Estimates, from a fitted model

Table. ML-estimated forbidden gap [eV].
scandium(III) selenide 1.52
B2Ge2O7 5.66
Pb0.3Sn0.7Se0.1Te0.9 0.11
Rb2Cd0.7Zn0.3Cl4 5.05
LiGeS3 2.95
EuTlSbS3 1.40
Bi2Be3 0.22
K3Bi2Br9 2.63
Gd3O15Rb4 4.30
Gd1.92La0.08ReO5 1.55
In0.96Ni0.04TaO4 4.65
K2Pd0.99Zn0.01Cl4 1.89
EuCo3O4 1.48
Au2Se1.96S0.04O7 2.47
Mg0.55Ni0.45Fe2O4 [Fd-3m] 1.94
Lu1.88Gd0.12Sn2O7 4.85
Yb6CdO10 4.43
SrNaAlXe3F12 4.95
Dy10Se14O [I41/acd, #142] 1.91
Tm3ReO7 1.18
CaMgBiF 1.07
Sc2HgSe4 1.01
TlSb0.99Ge0.01S2 1.77
Na2CdGe2Te4.2Se1.8 1.44